{"compound": "CaO₄Pt", "space_group": "#62", "method": "ML-r²SCAN", "ΔEf [eV/atom]": -1.34}